These calculated values have been blurred a little, so none is exact

| crystal | space group | case | theory | result |
|---|---|---|---|---|
| corundum (Al2O3) | - | H_i-Zn_Al | approximate HSE06 hybrid DFT | association energy (positive if bound) for Zn_Al[−] + H_i[−] -> (Zn_Al–H_i)[2−] -0.28 eV |
| α-quartz SiO2 | P3221 | Ga_Si-C_Si | approximate HSE06 hybrid DFT | association energy (positive if bound) for C_Si[0] + Ga_Si[−] -> (C_Si–Ga_Si)[−] 0.26 eV |